Estimated by a model fitted to DFT

ML-estimated r2SCAN+rVV10 gives Ba2ZrO4(110) on a SrMg2N2(10-11) substrate a work of interfacial separation of 1.2 J m⁻².

ML-estimated r2SCAN+rVV10 predicts that YSb(100) on a Ta2B(211) substrate has a work of interfacial separation of 2.4 J m⁻².

ML-estimated r2SCAN+rVV10 predicts that TaN(11-20) [P-6m2] on a BiO2(111) substrate (remark: this method failed a lab check: work of separation) has a work of interfacial separation of 6.1 J m⁻².

ML-estimated r2SCAN+rVV10 predicts that Rb2S(111) on a ZnO(10-10) substrate has a work of interfacial separation of 0.7 J m⁻².

ML-estimated r2SCAN+rVV10 gives Ir3Si(101) on a WP2(010) substrate a work of interfacial separation of 3.2 J m⁻².

ML-estimated r2SCAN+rVV10 gives P-3m1 La2O3(0001) on R-3m GaGeTe(0001) a work of interfacial separation of 0.4 J m⁻².

ML-estimated r2SCAN+rVV10 gives NbC(100) on a BeS(100) substrate (remark: this method failed a lab check: work of separation) a work of interfacial separation of 1.1 J m⁻².

ML-estimated r2SCAN+rVV10 predicts that Cr(100) on an Al4CO4(010) substrate (remark: this method failed a lab check: work of separation) has a work of interfacial separation of 1.1 J m⁻².

ML-estimated r2SCAN+rVV10 gives TiSi2(021) [Cmcm] on a BaMoO3(110) substrate a work of interfacial separation of 1.4 J m⁻².

ML-estimated r2SCAN+rVV10 predicts that TiAl(001) on a CuS(0001) substrate has a work of interfacial separation of 5.2 J m⁻².

ML-estimated r2SCAN+rVV10 gives Ti3SiC2(0001) on a B6P(01-12) substrate (remark: this method failed a lab check: work of separation) a work of interfacial separation of 5.4 J m⁻².

ML-estimated r2SCAN+rVV10 predicts that TiN(100) on a FeAl3Si2(001) substrate has a work of interfacial separation of 2.1 J m⁻².

ML-estimated r2SCAN+rVV10 gives Sc3InN(110) on a Ni5Ge3(100) substrate a work of interfacial separation of 3.1 J m⁻².

ML-estimated r2SCAN+rVV10 predicts that Pm-3n V3Si(110) on P4/mmm TiAl(001) has a work of interfacial separation of 4.4 J m⁻².

ML-estimated r2SCAN+rVV10 gives Pm-3m TbZn(100) on P6422 TaSi2(10-11) a work of interfacial separation of 3.6 J m⁻².

ML-estimated r2SCAN+rVV10 gives CrGeTe3(0001) on an YOF(0001) substrate a work of interfacial separation of 0.4 J m⁻².

ML-estimated r2SCAN+rVV10 gives LuIr2(100) on a BiAlO3(11-20) substrate (remark: this method failed a lab check: work of separation) a work of interfacial separation of 3.6 J m⁻².

ML-estimated r2SCAN+rVV10 gives TmMg(100) on a rhombohedral LaAlO3(01-12) substrate (remark: this method failed a lab check: work of separation) a work of interfacial separation of 1.7 J m⁻².

ML-estimated r2SCAN+rVV10 predicts that Os(0001) on V-ended V3Si(111) (A15 structure) (remark: this method has passed no lab check, and failed one on pairs that react) has a work of separation (WoS) of 5.3 J m⁻².

ML-estimated r2SCAN+rVV10 gives SrMg(100) on a ZnSe(110) substrate (remark: this method failed a lab check: work of separation) a work of interfacial separation of 1.2 J m⁻².

ML-estimated r2SCAN+rVV10 gives P(010) on a BaAu2O4(112) substrate a work of interfacial separation of 2.3 J m⁻².

ML-estimated r2SCAN+rVV10 gives I-4 Ni3P(110) on Fm-3m NaI(110) (remark: this method failed a lab check: work of separation) a work of interfacial separation of 0.6 J m⁻².

ML-estimated r2SCAN+rVV10 predicts that NbPd3(112) on a ZrGe(010) substrate has a work of interfacial separation of 3.3 J m⁻².

ML-estimated r2SCAN+rVV10 predicts that Fm-3m PbF2(111) on Cmm2 V2MoO8(010) has a work of interfacial separation of 0.9 J m⁻².